Values estimated by a neural network for possibly hypothetical materials:

With ML-r2SCAN+rVV10, we obtain for a film of Cmcm Pd$_3$Te$_2$ (021) on R$\bar{3}$c AlF$_3$ (0001) (remark: this method failed a lab check) a work of separation of 0.44 J/m².